Surrogate-model predictions for known or invented materials (not simulated directly)

Calculations on HfTa3Sn4 in Fmmm with ML-r2SCAN yield a plasma frequency of 3.42 eV.
Calculations on Ni2RhTiO8 in P-1 with ML-r2SCAN (remark: without LO-TO splitting) yield a top optical phonon of 744 cm⁻¹.